Surrogate-model predictions

formula & space group & system & method & result \\
\hline
rutile TiO2 & - & one Nb atom in place of a host Ti atom adjacent to a single Ca atom replacing Ti & ML-predicted HSE06 & defect-pair binding energy for Ca_Ti(-2) + Nb_Ti(+1) → Ca_Ti–Nb_Ti(-1) 0.11 eV \\
wurtzite BeO & - & Ta_Be-Li_i complex & estimated HSE06 & binding energy of the pair in charge state +2 -0.5 eV \\
Si-I & - & F substituting for Si beside a Bi_Si substitution & surrogate HSE06 & binding energy (attraction positive) for Bi_Si(0) + F_Si(-1) → Bi_Si–F_Si(-1) 1.9 eV \\
2H-molybdenum disulfide & P6$_3$/mmc & interstitial vanadium complexed with Ga incorporated on the S sublattice & ML-HSE06 & complex binding energy for (Ga$_{\mathrm{S}}$–vanadium$_{\mathrm{i}}$)$^{+}$ from Ga$_{\mathrm{S}}^{-}$ + vanadium$_{\mathrm{i}}^{2+}$ (positive if bound) 1.41 eV \\
4H-SiC & - & In_C-Si_C pair & surrogate HSE06 & neutral-state association energy 0.31 eV \\
tetragonal SrTiO3 & - & nearest-neighbor pair of a Nb atom occupying a Sr site and a Fe_Ti substitution & surrogate HSE06 & binding energy (positive if they attract) (Fe_Ti(-2) + Nb_Sr(+1) → Fe_Ti–Nb_Sr(-1)) 0.22 eV \\
tetragonal rutile SnO2 & - & C on O's site next to interstitial N & estimated HSE06 & binding energy (positive if they attract) (C_O(+4) + N_i(+1) → C_O–N_i(+5)) 2.17 eV \\
diamond-cubic Ge & - & complex of one F atom in an interstitial position and B substituting for Ge at nearest-neighbour separation & estimated HSE06 & neutral complex dissociation energy 0.96 eV \\
zinc-blende ZnSe & - & Cu_i-Fe_i pair & ML-predicted HSE06 & binding energy of the complex formed via Cu_i(-1) + Fe_i(0) → Cu_i–Fe_i(-1) 0.43 eV \\
ferroelectric orthorhombic HfO2 & - & N_O-V_Hf complex & estimated HSE06 & binding energy evaluated at mid-gap -0.66 eV \\
h-BN & - & complex of oxygen on the nitrogen site and an extra, interstitial nickel atom & estimated HSE06 & binding energy (positive if they attract) (between neutral defects) 1.71 eV \\
bixbyite Y$_2$O$_3$ & - & C on the O site next to interstitial vanadium & ML-HSE & binding energy of the complex for C$_\text{O}$[+1] + vanadium$_\text{i}$[+2] ⇌ (C$_\text{O}$–vanadium$_\text{i}$)[+3] (> 0 is attractive) 1.03 eV \\
β-Si3N4 & - & nearest-neighbor pair of an extra, interstitial K atom and P replacing a N atom & surrogate HSE06 & neutral-state association energy 0.94 eV \\
α-quartz SiO2 & - & B on Si's site next to Hf on Si's site & ML-predicted HSE06 & binding energy of the pair in charge state -1 0.31 eV \\
C & Fd-3m & Au_C substitutional defect with Mg substituting for C as its nearest neighbour & ML-estimated HSE06 & binding energy, neutral complex from neutral partners 6.73 eV \\
sapphire (Al2O3) & - & C-on-O substitution immediately neighbouring the Na_i defect & surrogate HSE06 & neutral-state association energy 5.23 eV \\
wurtzite ZnO & - & extra, interstitial C atom beside a C_i interstitial & estimated HSE06 & binding energy (attraction positive) for C_i(0) + C_i(0) → C_i–C_i(0) 2.05 eV \\
wurtzite AlN & - & one Fe atom in place of a host Al atom with Sc occupying one Al site as its nearest neighbour & ML-estimated HSE06 & binding energy (Fermi level at the valence band's top) 0.12 eV \\
zinc-blende InP & - & nearest-neighbor pair of a Ga_P substitution and substitutional Al on the In sublattice & estimated HSE06 & binding energy (positive if they attract) (Fermi level at mid-gap) 0.22 eV \\
ceria (CeO2) & Fm-3m & As_O-P_Ce complex & ML-predicted HSE06 & binding energy of the complex formed via As_O(+7) + P_Ce(+1) → As_O–P_Ce(+8) 1.02 eV \\
α-GaN & - & H at an interstitial site and substitutional Ti on the Ga site on neighbouring sites & ML-predicted HSE06 & fixed-charge binding energy for Ti_Ga(+1) + H_i(+1) → Ti_Ga–H_i(+2) -0.26 eV \\
rutile GeO2 & - & interstitial Be next to interstitial H & estimated HSE06 & energy gain upon Be_i(+2) + H_i(+1) → Be_i–H_i(+3) -0.56 eV \\
zircon-type HfSiO4 & - & vacant Hf site beside Al substituting for Hf & estimated HSE06 & neutral complex dissociation energy 1.1 eV \\
Hf0.5Zr0.5O2 in hafnia's polar orthorhombic form, with Hf and Zr in alternate (001) planes & - & La occupying one Hf site and a vacant Hf site side by side & ML-HSE06 & stabilization energy of the pair in La_Hf(+1) + v_Hf(0) → La_Hf–v_Hf(+1) 1.4 eV \\